Q: What does ML-DD-r²SCANH with spin-orbit coupling give for AgCuInGaTe4 (space group #82)?
A: The predicted band gap is 0.9 eV.

Q: What does ML-r²SCAN give for a (0001)-oriented K3(B12H12)Cl surface (space group #166)?
A: The surface energy is 0.1 J/m2.

Task: estimate the ML-r²SCAN on a learned potential's paths result for Bi vacancy hopping in Bi3NbO7 (space group #63) (ion charge: 3, path: the easiest).
Answer: E_mig 1.9 eV

Task: estimate the ML-r²SCAN with HSE06 band edges result for Be on Al's site in Ca3AlP3 (space group Pnma) (in the growth that favours it most) (remark: further charges may be stable).
Answer: formation energy for E_F in the middle of the band gap 0.5 eV